ML-RPBE gives the (100) surface of HfTe2O8 (space group P213) an adsorption energy of N by RPBE of 1.87 eV.